Estimates for ideal, clean interfaces

| Compound | Method | Remark | W_sep [J/m^2] |
|---|---|---|---|
| tetragonal MoSi₂(001) grown on orthorhombic Bi₂SiO₅(110) | surrogate r2SCAN+rVV10 | this method failed a lab check: work of separation | 1.5 |
| Mo₂C(101) covered by Nb(110) | surrogate r2SCAN+rVV10 | this method has passed no lab check, and failed one on pairs that react | 4.6 |
| hexagonal CuS(0001) grown on cubic ScPt(110) | surrogate r2SCAN+rVV10 | - | 2.3 |
| CaF2-type NiSi₂(111) grown on γ-KNO₃(112̄0) | surrogate r2SCAN+rVV10 | this method failed a lab check: work of separation | 0.4 |